Surrogate-model predictions

estimated HSE06 run on monoclinic HfO2, extra, interstitial O atom beside a Mg_Hf substitution (remark: shallow levels aren't counted) finished: transition level above valence band (+1/0) = 0.83 eV